## amorphous Ti67B33 oxide
ML-r2SCAN with HSE06's shift results
remark: a learned potential made the glass; this method failed a lab check
estimated band gap energy by the Tauc method: 4.11 eV

## amorphous Y58Hf22Al20 oxide
ML-r2SCAN with HSE06's shift results
remark: a learned potential made the glass; this method failed a lab check
estimated band gap energy by the Tauc method: 5.56 eV

## a-Hf₀.₆₅Si₀.₃₅O₁.₄₇₉N₀.₃₄₇
ML-r2SCAN with HSE06's shift results
remark: a learned potential made the glass; this method failed a lab check
estimated band gap energy by the Tauc method: 4.39 eV

## a-(Al₂O₃)₀.₄₆₇(HfO₂)₀.₃₆₁(Ta₂O₅)₀.₁₇₂
ML-r2SCAN with HSE06's shift results
remark: a learned potential made the glass; this method failed a lab check
estimated band gap energy by the Tauc method: 5.05 eV

## a-Mg₀.₆₁Si₀.₃₉O₀.₇₅₄N₀.₄₂₄
ML-r2SCAN with HSE06's shift results
remark: a learned potential made the glass; this method failed a lab check
estimated band gap energy by the Tauc method: 4.43 eV

## a-Si₀.₈B₀.₂O₀.₂₄₃N₁.₁₀₅
ML-r2SCAN with HSE06's shift results
remark: a learned potential made the glass; this method failed a lab check
estimated band gap energy by the Tauc method: 4.54 eV

## a-(Ta₂O₅)₀.₃₅₁(HfO₂)₀.₄₇₃(SiO₂)₀.₁₇₆
ML-r2SCAN with HSE06's shift results
remark: a learned potential made the glass; this method failed a lab check
estimated band gap energy by the Tauc method: 4.90 eV

## a-(BaO)₀.₈₀₂(Al₂O₃)₀.₁₉₈
ML-r2SCAN with HSE06's shift results
remark: a learned potential made the glass; this method failed a lab check
estimated band gap energy by the Tauc method: 4.35 eV

## amorphous Ga29Ge7Sn9As55
ML-r2SCAN with HSE06's shift results
remark: a learned potential made the glass; this method failed a lab check
estimated band gap energy by the Tauc method: 0.85 eV

## a-(TiO₂)₀.₅₉₄(Nb₂O₅)₀.₁₄₃(SnO₂)₀.₂₆₃
ML-r2SCAN with HSE06's shift results
remark: a learned potential made the glass; this method failed a lab check
estimated band gap energy by the Tauc method: 3.97 eV

## a-Ti₂₈Sn₁₆Te₅₆
ML-r2SCAN with HSE06's shift results
remark: a learned potential made the glass; this method failed a lab check
estimated band gap energy by the Tauc method: 1.06 eV

## a-(TiO₂)₀.₈₆₄(La₂O₃)₀.₁₃₆
ML-r2SCAN with HSE06's shift results
remark: a learned potential made the glass; this method failed a lab check
estimated band gap energy by the Tauc method: 4.21 eV